Estimates, from a fitted model

For each compound: ML-estimated band gap [eV]; ML-estimated volume per atom [Å³ per atom]; ML-estimated formation enthalpy [eV/atom]; ML-estimated Debye temperature θ_D [kelvins]
LaP₂.₇V₀.₃O₉ (C222₁), 3.66 13.82 -2.82 400
In0.67Ga0.33Te0.6Se0.35S0.05, 0.83 28.8 -0.48 180
Cu₂GeSe₀.₈S₂.₂, 1.50 19.35 -0.36 300
InS3, 2.19 22.7 -0.52 220
Ca₂NbO₆P, 3.79 13.05 -3.08 450
strontium neodymium titanium oxide SrNd₂Ti₃O₁₀, 3.32 12.44 -3.53 510
CaMo₂O₁₂S₃, 2.75 14.09 -1.84 340
europium yttrium copper sulfide EuYCuS₃, 1.93 21.6 -1.95 280
Ba2MnNb0.7Ir0.3O6 (I4/mmm), 1.17 13.36 -2.78 400
Rb₁.₉₄K₀.₀₆Mo₃Se₃O₁₆, 3.11 15.52 -1.63 270
cesium cadmium palladium chloride Cs₄Cd₂PdCl₁₀, 2.46 30.9 -1.71 160
BeTe₀.₆₂S₀.₃₈, 2.99 19.04 -0.73 400
INSe, 2.06 28.7 0.42 130
Na₂NiO₆S₂, 3.79 12.95 -1.65 400
HfSiTe₄, 0.79 29.5 -0.59 180
Ag₆Ca₃Lu₆O₁₉Si₂, 3.30 13.98 -2.72 320
Ba₀.₉Sr₀.₁La₂ZnO₅, 4.73 15.24 -3.17 370
niobium cobalt bismuth oxide NbCo₂BiO₆, 2.07 12.09 -1.85 380
samarium thulium cobalt telluride Sm₀.₈₅Tm₀.₁₅CoTe₃, 0.09 25.8 -0.88 210
Zn3As0.4P1.6, 1.19 18.76 -0.35 320
Ba₂As₀.₅P₀.₅I, 1.60 41.0 -1.65 170
samarium silver copper sulfide SmAg₀.₀₇Cu₀.₉₃S₂, 2.18 19.48 -1.58 300
Cs₃Bi₁.₆₉Sb₀.₃₁Br₉, 2.52 38.4 -1.35 120
NaEuPSe4, 2.01 27.3 -1.11 180